Machine-learning estimates for real and hypothetical materials:

With ML-r²SCAN with HSE06 band edges, we obtain for a native S interstitial in SiS₂ (space group Pna2₁) (at the chemical potential limit most favorable to the defect) (remark: further charges may be stable) a defect formation energy at mid-gap of 1.32 eV.

With ML-r²SCAN with HSE06 band edges, we obtain for a vacancy on the B sublattice in CsRbBa₂Sc₃B₃O₁₂ (space group Cc) (at the chemical potential limit most favorable to the defect) (remark: further charges may be stable) a defect formation energy at mid-gap of 2.27 eV.

Calculations on an Al-for-C substitution in SiC (space group F4̄3m) (at the chemical potential limit most favorable to the defect) with ML-r²SCAN with HSE06 band edges (remark: further charges may be stable) yield a defect formation energy at mid-gap of 7.11 eV.

Calculations on a Pb-for-Bi substitution in chekhovichite (Bi₂Te₂O₅(TeO₃)₂) (at the chemical potential limit most favorable to the defect) with ML-r²SCAN with HSE06 band edges (remark: further charges may be stable) yield a defect formation energy at mid-gap of 0.03 eV.

Calculations on Nb on the Al site in AlNbO₄ (space group Pbcn) (at the chemical potential limit most favorable to the defect) with ML-r²SCAN with HSE06 band edges (remark: further charges may be stable) yield a defect formation energy at mid-gap of -1.94 eV.

Calculations on Cd on the Sb site in ordered Mg₀.₅Cd₀.₅Sb₂ (space group P2₁) (at the chemical potential limit most favorable to the defect) with ML-r²SCAN with HSE06 band edges (remark: further charges may be stable) yield a defect formation energy at mid-gap of 1.41 eV.

With an ML model of the study of a defect (r²SCAN, against HSE06's band edges, with one trapped carrier's self-interaction removed), we obtain for a N-for-O substitution in Cu₃Sc₂GaO₆ (space group P6₃/mcm) (remark: further charges may be stable) a defect formation energy E_f (EF at midgap, most favorable chemical potentials) of 3.12 eV.

Calculations on S on the Ru site in Ag₂Ge₂RuS₅ (space group P2₁/c) (at the chemical potential limit most favorable to the defect) with ML-r²SCAN+rVV10 with HSE06 band edges (remark: further charges may be stable) yield a defect formation energy at mid-gap of 2.33 eV.

With an ML model of the study of a defect (r²SCAN, against HSE06's band edges), we obtain for interstitial Ru in AgCu2AsS4 (space group I-42m) (remark: further charges may be stable) a defect formation energy E_f (EF at midgap, most favorable chemical potentials) of 3.49 eV.

Calculations on a native H interstitial in SrNH (space group Pnma) (at the chemical potential limit most favorable to the defect) with ML-r²SCAN with HSE06 band edges (remark: further charges may be stable) yield a defect formation energy at mid-gap of 0.60 eV.

Calculations on a Ni interstitial in ordered Ga₀.₅Al₁.₅O₃ (space group P1̄) with an ML model of the study of a defect (r²SCAN, against HSE06's band edges, with one trapped carrier's self-interaction removed) (remark: further charges may be stable) yield a defect formation energy E_f (EF at midgap, most favorable chemical potentials) of 3.31 eV.

Calculations on a Li-for-Zn substitution in ordered Hg₀.₅Zn₀.₅Se (space group P4̄m2) (at the chemical potential limit most favorable to the defect) with ML-r²SCAN with HSE06 band edges (remark: further charges may be stable) yield a defect formation energy at mid-gap of 0.22 eV.

Calculations on a H interstitial in LiZnInAsP (space group Pmm2) with an ML model of the study of a defect (r²SCAN+rVV10, against HSE06's band edges) (remark: further charges may be stable) yield a defect formation energy E_f (EF at midgap, most favorable chemical potentials) of 1.60 eV.

With ML-r²SCAN with HSE06 band edges, we obtain for a La-for-Ca substitution in pectolite (NaCa₂Si₃O₈(OH)) (at the chemical potential limit most favorable to the defect) (remark: further charges may be stable) a defect formation energy at mid-gap of 0.72 eV.

Calculations on Si on Al's site in Al2AsP (space group P-4m2) (in the growth that favours it most) with ML-r²SCAN with HSE06 band edges (remark: further charges may be stable) yield a defect formation energy at mid-gap of 0.02 eV.

With ML-r²SCAN with HSE06 band edges, we obtain for a Ho-for-Lu substitution in LuBiO₃ (space group Pnma) (at the chemical potential limit most favorable to the defect) (remark: further charges may be stable) a defect formation energy at mid-gap of 0.03 eV.